Neural-network predictions for materials that may not exist.

With ML-r2SCAN+rVV10, we obtain for monoclinic Ca₃ZnHg₃Ge₁₂Te₁₅S₄ [C2/c] a universal anisotropy index of 1.12.

Calculations on GeSe [R3m] with ML-r2SCAN yield a r2SCAN gap without the coupling of 0.50 eV.

With ML-r2SCAN+rVV10, we obtain for In2PdSb [Cmcm] an estimated band gap with spin-orbit coupling of 0.00 eV.

Calculations on AlNi6As5 [P3m1] with ML-r2SCAN+rVV10 yield a size of the spin polarisation at Fermi level of 3.9 %.